Calculated results with some random noise added

compound & space group & case & method & remark & result \\
\hline
monoclinic HfO$_{2}$ & - & magnesium–vacancy complex (Mg$_\text{Hf}$–Vac$_\text{O}$) & approximate HSE06 & the host may rearrange around Mg_Hf–v_O(+2) & E(0/+2) - E$_{VBM}$ 0.97 eV \\
zinc blende AlAs & - & aluminum vacancy defect & approximate HSE06 & v_Al can rearrange into a lower defect & E(-2/-1) - E$_{VBM}$ 0.54 eV \\
alpha-quartz SiO$_{2}$ & - & zirconium–fluorine complex (Zr$_\text{Si}$–F$_\text{i}$) & approximate HSE06 & Zr_Si–F_i(+1) can rearrange into a lower defect; Zr_Si–F_i can rearrange into a lower defect; the host may rearrange around Zr_Si–F_i(+1) & E(0/+1) - E$_{VBM}$ 0.34 eV \\
4H-SiC & - & sulfur-on-carbon substitution & approximate HSE06 & - & E(0/+1) - E$_{VBM}$ 2.64 eV \\
wurtzite ZnO & P63mc & N on O's site next to Na on Zn's site & approximate HSE06 & at or just beyond a band edge in HSE06 & E(-2/-1) - E$_{VBM}$ 3.08 eV \\
bixbyite In$_{2}$O$_{3}$ & - & zinc–vacancy complex (Zn$_\text{In}$–Vac$_\text{In}$) & approximate HSE06 & the host may rearrange around Zn_In–v_In(0) & E(-1/0) - E$_{VBM}$ 2.17 eV \\
hexagonal La$_{2}$O$_{3}$ & P$\bar{3}$m1 & nitrogen–yttrium complex (N$_\text{O}$–Y$_\text{La}$) & approximate HSE06 & the host may rearrange around N_O–Y_La(+4); the host may rearrange around N_O–Y_La(+3) & E(+3/+4) - E$_{VBM}$ 1.51 eV \\
beta-Ga$_{2}$O$_{3}$ & C2/m & sulfur–titanium complex (S$_\text{O}$–Ti$_\text{Ga}$) & approximate HSE06 & - & E(0/+1) - E$_{VBM}$ 3.47 eV \\
2H-WSe$_{2}$ & - & phosphorus–vacancy complex (P$_\text{Se}$–Vac$_\text{W}$) & approximate HSE06 & P_Se–v_W(0) can rearrange into a lower defect; P_Se–v_W can rearrange into a lower defect & E(-1/0) - E$_{VBM}$ 0.58 eV \\
InGaZnO4 & P2/m & Si on Ga's site next to interstitial O, an ordered alloy & approximate HSE06 & - & E(+1/+2) - E$_{VBM}$ 0.29 eV \\
wurtzite GaN & - & calcium–lithium complex (Ca$_\text{Ga}$–Li$_\text{Ga}$) & approximate HSE06 & the host may rearrange around Ca_Ga–Li_Ga(+1); the host may rearrange around Ca_Ga–Li_Ga(0) & E(0/+1) - E$_{VBM}$ 0.27 eV \\
monoclinic ZrO2 & P21/c & Ca on Zr's site next to Mg on Zr's site & approximate HSE06 & the host may rearrange around Ca_Zr–Mg_Zr(0); the host may rearrange around Ca_Zr–Mg_Zr(-1) & E(-1/0) - E$_{VBM}$ 1.59 eV \\